Estimates, from a fitted model

For each compound: ML-estimated lattice constant c [ångströms]; ML-estimated bulk modulus [GPa]; ML-estimated melting point [kelvins]; ML-estimated thermal conductivity [W/(m K)]
Zr0.84Sc0.16O1.9091 [P42/nmc, #137]: 8.5 184 2348 2.73
AlN2 [I4/mcm]: 7.3 270 1693 61
SnH2 [I4/mmm, #139]: 5.6 12.9 322 7.9
TiTeS [P-3m1, #164]: 7.2 34.4 1376 4.37
Te2Ta6O19 [P63/mcm]: 10.1 102 1706 2.05
SiRbI3 [R-3, #148]: 12.2 11.3 658 0.469
BaCs2S2 [I4/mmm, #139]: 12.9 21.3 1238 0.80
Ho1.3RuIn11.7 [P63/mmc, #194]: 8.5 61 891 18.3
Nb0.95V0.05B2 [P6/mmm, #191]: 3.49 293 3255 82
LiNi0.18Sr0.02Al0.3Co0.5O2 [R-3m]: 20.1 149 1604 4.83
MgP2N4 [R-3, #148]: 8.6 170 1562 15.5
KFeCuS2 [I4/mmm, #139]: 12.3 41.1 1224 2.18
Ba0.1Mn0.9F2 [P42/mnm, #136]: 4.71 81 1273 3.11
Sr2CoBr1.84Cs0.16Cu1.5Se2 [I4/mmm, #139]: 18.3 36.9 1175 1.03
Hf0.9Zr0.1B2 [P6/mmm]: 4.14 255 3550 107
Nb0.909B1.9Ga0.1 [P6/mmm, #191]: 4.11 282 3040 72
K2YbPd4O10F [I4/m, #87]: 8.0 99 1331 2.74
RbDySe2 [R-3m, #166]: 24.6 39.8 1719 2.19
BIrO2 [R-3m, #166]: 10.9 204 1526 37.6
ScPd0.9Pt0.1Ge [P-62m]: 4.29 131 1725 11.4
Y0.47Sm0.53CuO3 [P63cm, #185]: 10.5 136 1800 3.92
Y4Mn4Sn7 [I4/mmm, #139]: 7.1 71 1410 5.9
EuCrSbO [P4/nmm, #129]: 10.9 63 1618 2.52
Ca4OBr6 [P63mc]: 7.5 29.5 1015 0.97